Within ML-r²SCAN+rVV10, Sb1 Sc1 Te1 in No. 139 is found to have an orientation-averaged linear expansion coefficient α(300 K) of 14 10⁻⁶/K.
Within ML-r²SCAN, quasi-harmonic to first order, Al1 Fe1 Nb1 Si1 in No. 5 is found to have a r²SCAN orientation-averaged coefficient of linear thermal expansion at 300 K of 8 10⁻⁶/K.
Within ML-r²SCAN, Fe3 Ir2 V3 in No. 160 is found to have an orientation-averaged linear expansion coefficient α(300 K) of 8 10⁻⁶/K.
Within ML-r²SCAN, quasi-harmonic to first order, La5AgTi2O7S5 in Pnma is found to have a r²SCAN orientation-averaged coefficient of linear thermal expansion at 300 K of 11 10⁻⁶/K.
Within ML-r²SCAN, quasi-harmonic to first order, B3 K4 Mg5 O21 Pu2 in No. 2 is found to have a r²SCAN orientation-averaged coefficient of linear thermal expansion at 300 K of 13 10⁻⁶/K.
Within ML-r²SCAN, quasi-harmonic to first order, N13 Ti7 Zr4 in No. 99 is found to have a r²SCAN orientation-averaged coefficient of linear thermal expansion at 300 K of 8 10⁻⁶/K.
LaNiCu in Pmma was studied in ML-r²SCAN, quasi-harmonic to first order, where its r²SCAN orientation-averaged coefficient of linear thermal expansion at 300 K equals 13 10⁻⁶/K.
N2 Rh1 Sr2 in No. 86 was studied in ML-r²SCAN, quasi-harmonic to first order, where its r²SCAN orientation-averaged coefficient of linear thermal expansion at 300 K equals 11 10⁻⁶/K.